{"formula": "PbHfO3/Ba0.5Sr0.5HfO3 on SrZr0.25Ti0.75O3(001)", "xc": "an ML model of a dielectric-dependent hybrid with spin–orbit coupling", "remark": "this method failed a lab check", "VBO (first layer relative to the second layer) [eV]": 1.2}
{"formula": "La₀.₅Bi₀.₅Al₀.₇₅Sc₀.₂₅O₃–LaAlO₃ heterointerface (substrate: K₀.₅Ag₀.₅NbO₃(001))", "xc": "an ML model of a dielectric-dependent hybrid with spin–orbit coupling", "remark": "this method failed a lab check", "VBO (first layer relative to the second layer) [eV]": 0.2}
{"formula": "YScO3/NaTa0.5Sb0.5O3 on BaTiO3(001)", "xc": "an ML model of a dielectric-dependent hybrid with spin–orbit coupling", "remark": "this method failed a lab check", "VBO (first layer relative to the second layer) [eV]": 0.4}
{"formula": "LaAl₀.₅Sc₀.₅O₃–NaNbO₃ heterointerface (substrate: K₀.₅Na₀.₅TaO₃(001))", "xc": "an ML model of a dielectric-dependent hybrid with spin–orbit coupling", "remark": "this method failed a lab check", "VBO (first layer relative to the second layer) [eV]": -0.1}
{"formula": "K₀.₅Na₀.₅NbO₃–Sr₀.₅Pb₀.₅SnO₃ heterointerface (substrate: PbTiO₃(001))", "xc": "an ML model of a dielectric-dependent hybrid with spin–orbit coupling", "remark": "this method failed a lab check", "VBO (first layer relative to the second layer) [eV]": -0.6}
{"formula": "PbTiO₃–YScO₃ heterointerface (substrate: GdScO₃(001))", "xc": "an ML model of a dielectric-dependent hybrid with spin–orbit coupling", "remark": "this method failed a lab check", "VBO (first layer relative to the second layer) [eV]": 1.1}
{"formula": "KNbO₃–AgNbO₃ heterointerface (substrate: SrTiO₃(001))", "xc": "an ML model of a dielectric-dependent hybrid with spin–orbit coupling", "remark": "this method failed a lab check", "VBO (first layer relative to the second layer) [eV]": -0.9}
{"formula": "NaSbO₃–CaZrO₃ heterointerface (substrate: SrHf₀.₇₅Ti₀.₂₅O₃(001))", "xc": "an ML model of a dielectric-dependent hybrid with spin–orbit coupling", "remark": "this method failed a lab check", "VBO (first layer relative to the second layer) [eV]": -0.1}
{"formula": "BiAl0.75Sc0.25O3/LaAlO3 on SrTiO3(001)", "xc": "an ML model of a dielectric-dependent hybrid with spin–orbit coupling", "remark": "this method failed a lab check", "VBO (first layer relative to the second layer) [eV]": 0.8}
{"formula": "LaAl₀.₅Y₀.₅O₃–BaSnO₃ heterointerface (substrate: SrSnO₃(001))", "xc": "an ML model of a dielectric-dependent hybrid with spin–orbit coupling", "remark": "this method failed a lab check", "VBO (first layer relative to the second layer) [eV]": 0.6}
{"formula": "PbHfO₃–La₀.₅Bi₀.₅Sc₀.₅Lu₀.₅O₃ heterointerface (substrate: SrZrO₃(001))", "xc": "an ML model of a dielectric-dependent hybrid with spin–orbit coupling", "remark": "this method failed a lab check", "VBO (first layer relative to the second layer) [eV]": 0.1}
{"formula": "SrZrO3/Sr0.5Ca0.5Zr0.75Ti0.25O3 on LaInO3(001)", "xc": "an ML model of a dielectric-dependent hybrid with spin–orbit coupling", "remark": "this method failed a lab check", "VBO (first layer relative to the second layer) [eV]": -0.2}
{"formula": "β-(In₀.₁₂₅Ga₀.₈₇₅)₂O₃–β-(Al₀.₃₇₅Ga₀.₆₂₅)₂O₃ heterointerface (substrate: β-AlGaO₃(010))", "xc": "an ML model of a dielectric-dependent hybrid with spin–orbit coupling", "remark": "this method failed a lab check", "VBO (first layer relative to the second layer) [eV]": 0.0}
{"formula": "PbTiO₃–K₀.₅Na₀.₅SbO₃ heterointerface (substrate: SrTiO₃(001))", "xc": "an ML model of a dielectric-dependent hybrid with spin–orbit coupling", "remark": "this method failed a lab check", "VBO (first layer relative to the second layer) [eV]": 1.8}
{"formula": "BaSnO₃–KNbO₃ heterointerface (substrate: PbHf₀.₇₅Sn₀.₂₅O₃(001))", "xc": "an ML model of a dielectric-dependent hybrid with spin–orbit coupling", "remark": "this method failed a lab check", "VBO (first layer relative to the second layer) [eV]": -0.6}
{"formula": "Ba0.5Ca0.5HfO3/YSc0.25In0.75O3 on GdScO3(001)", "xc": "an ML model of a dielectric-dependent hybrid with spin–orbit coupling", "remark": "this method failed a lab check", "VBO (first layer relative to the second layer) [eV]": -0.6}
{"formula": "β-Al₁.₂₅In₀.₂₅Ga₀.₅O₃–β-(Al₀.₇₅In₀.₂₅)₂O₃ heterointerface (substrate: β-Al₀.₂₅Ga₁.₇₅O₃(010))", "xc": "an ML model of a dielectric-dependent hybrid with spin–orbit coupling", "remark": "this method failed a lab check", "VBO (first layer relative to the second layer) [eV]": 0.1}
{"formula": "La₀.₅Bi₀.₅ScO₃–Ba₀.₅Ca₀.₅HfO₃ heterointerface (substrate: SrSnO₃(001))", "xc": "an ML model of a dielectric-dependent hybrid with spin–orbit coupling", "remark": "this method failed a lab check", "VBO (first layer relative to the second layer) [eV]": 1.3}
{"formula": "K₀.₅Ag₀.₅NbO₃–CaZrO₃ heterointerface (substrate: La₀.₅Y₀.₅ScO₃(001))", "xc": "an ML model of a dielectric-dependent hybrid with spin–orbit coupling", "remark": "this method failed a lab check", "VBO (first layer relative to the second layer) [eV]": 0.8}
{"formula": "LaAl0.75Sc0.25O3/KTa0.75Nb0.25O3 on SrZr0.75Ge0.25O3(001)", "xc": "an ML model of a dielectric-dependent hybrid with spin–orbit coupling", "remark": "this method failed a lab check", "VBO (first layer relative to the second layer) [eV]": 0.0}
{"formula": "β-Al1.25In0.25Ga0.5O3/β-Al1.5In0.25Ga0.25O3 on β-Al0.75Ga1.25O3(010)", "xc": "an ML model of a dielectric-dependent hybrid with spin–orbit coupling", "remark": "this method failed a lab check", "VBO (first layer relative to the second layer) [eV]": 0.1}
{"formula": "Ba₀.₅Pb₀.₅Hf₀.₇₅Ti₀.₂₅O₃–SrHfO₃ heterointerface (substrate: SrTiO₃(001))", "xc": "an ML model of a dielectric-dependent hybrid with spin–orbit coupling", "remark": "this method failed a lab check", "VBO (first layer relative to the second layer) [eV]": 1.1}
{"formula": "LaAl₀.₂₅Sc₀.₇₅O₃–SrSnO₃ heterointerface (substrate: LaInO₃(001))", "xc": "an ML model of a dielectric-dependent hybrid with spin–orbit coupling", "remark": "this method failed a lab check", "VBO (first layer relative to the second layer) [eV]": 0.6}
{"formula": "LaInO₃–BaSnO₃ heterointerface (substrate: PbHfO₃(001))", "xc": "an ML model of a dielectric-dependent hybrid with spin–orbit coupling", "remark": "this method failed a lab check", "VBO (first layer relative to the second layer) [eV]": 0.6}
{"formula": "β-Al₀.₇₅In₀.₅Ga₀.₇₅O₃–β-AlIn₀.₂₅Ga₀.₇₅O₃ heterointerface (substrate: β-Ga₂O₃(2̄01))", "xc": "an ML model of a dielectric-dependent hybrid with spin–orbit coupling", "remark": "this method failed a lab check", "VBO (first layer relative to the second layer) [eV]": 0.4}
{"formula": "AgNbO3/PbZr0.25Ti0.75O3 on KTaO3(001)", "xc": "an ML model of a dielectric-dependent hybrid with spin–orbit coupling", "remark": "this method failed a lab check", "VBO (first layer relative to the second layer) [eV]": -0.2}
{"formula": "SrGeO3/BiGaO3 on BaTiO3(001)", "xc": "an ML model of a dielectric-dependent hybrid with spin–orbit coupling", "remark": "this method failed a lab check", "VBO (first layer relative to the second layer) [eV]": -0.8}
{"formula": "β-(Al₀.₂₅Ga₀.₇₅)₂O₃–β-(Al₀.₆₂₅Ga₀.₃₇₅)₂O₃ heterointerface (substrate: β-AlIn₀.₂₅Ga₀.₇₅O₃(001))", "xc": "an ML model of a dielectric-dependent hybrid with spin–orbit coupling", "remark": "this method failed a lab check", "VBO (first layer relative to the second layer) [eV]": 0.2}
{"formula": "SrHfO₃–KTaO₃ heterointerface (substrate: Sr₀.₅Pb₀.₅SnO₃(001))", "xc": "an ML model of a dielectric-dependent hybrid with spin–orbit coupling", "remark": "this method failed a lab check", "VBO (first layer relative to the second layer) [eV]": -0.4}
{"formula": "La0.5Bi0.5Al0.25Sc0.75O3/PbTiO3 on GdScO3(001)", "xc": "an ML model of a dielectric-dependent hybrid with spin–orbit coupling", "remark": "this method failed a lab check", "VBO (first layer relative to the second layer) [eV]": -0.3}
{"formula": "Sr₀.₅Pb₀.₅Zr₀.₇₅Ti₀.₂₅O₃–SrHfO₃ heterointerface (substrate: KTa₀.₂₅Nb₀.₇₅O₃(001))", "xc": "an ML model of a dielectric-dependent hybrid with spin–orbit coupling", "remark": "this method failed a lab check", "VBO (first layer relative to the second layer) [eV]": 1.4}
{"formula": "Ba₀.₅Sr₀.₅TiO₃–La₀.₅Y₀.₅Al₀.₇₅Ga₀.₂₅O₃ heterointerface (substrate: YScO₃(001))", "xc": "an ML model of a dielectric-dependent hybrid with spin–orbit coupling", "remark": "this method failed a lab check", "VBO (first layer relative to the second layer) [eV]": 0.5}